Neural-network predictions for real and hypothetical materials (not calculations).

We ran ML-r²SCAN+rVV10 on ML WS₂ supported on VN(100) and found that its unrelaxed work of separation is 0.57 J/m². When O on Sb's site in SrAgSb (P63/mmc) is calculated with ML-HSE06 (remark: further charges may be stable), the transition level above valence band (+1/0) is 0.02 eV. When Hf₂Mg₂Zr₁₀Zn₅ (Cmmm) is calculated with ML-r²SCAN, the shear modulus is 42.1 GPa. We ran ML-r²SCAN+rVV10 with HSE06 band edges on K(110) on baddeleyite-structured ZrO₂(111) and found that its electron barrier is 0.32 eV. We ran ML-r²SCAN+rVV10 on K₂CaEu₃Tl₆I₁₆ (P3̄) and found that its estimated band gap is 0.79 eV. We ran ML-r²SCAN+rVV10 on amorphous Si55Ca45 oxide (remark: a learned potential made the glass) and found that its formation energy is -3.20 eV/atom. When TlTbCl₄ (C2/c) is calculated with ML-r²SCAN+rVV10, the hole mass is 1.53 m_e. When SrYSn₃P₄O₁₈(302̄) surface (P2₁/c) is calculated with an ML model of the study of adsorption in HSE06+D4 (starting from r²SCAN's structures), the adsorption energy of H by HSE06+D4 is -1.12 eV. We ran ML-r²SCAN on Dy₄MgCdO₈ (Fd3̄m) (temperature: 300) and found that its mean lattice thermal conductivity with one isotope of each element at 300 K by the Boltzmann equation in r2SCAN is 9.1 W/(m K). When Os(0001) on Al-ended LiAlO2(101) (γ-LiAlO2 structure) is calculated with ML-r²SCAN+rVV10 with HSE06 band edges, the electron barrier is 3.43 eV. We ran ML-r²SCAN on largely disordered Zr3Zn on amorphous HfO2 with 2 O/nm² between them (remark: a learned potential made the glass) and found that its unrelaxed work of separation is 3.75 J/m². We ran ML-r²SCAN+rVV10 with HSE06 band edges on the YB₆(110)/CrN(100) interface (remark: this method failed a lab check) and found that its electron barrier is 0.44 eV. When BaSrHgGe₃Se₆ (P1̄) is calculated with ML-r²SCAN+rVV10, the formation energy is -0.94 eV per atom. When carbon incorporated on the arsenic sublattice in K₃AlAs₂ (P1̄) (under the most favorable growth conditions for the defect) is calculated with ML-r²SCAN+rVV10 with HSE06 band edges (remark: further charges may be stable), the formation energy with Fermi level in mid gap is 2.65 eV. When Ba₃H₅Br (Cmcm) is calculated with ML-r²SCAN, the hole mass is 0.84 m_e. We ran ML-r²SCAN+rVV10 on amorphous 35.1In₂O₃-55.4SnO₂-9.5SiO₂ (mol%) (remark: a learned potential made the glass) and found that its Young's modulus is 113 GPa.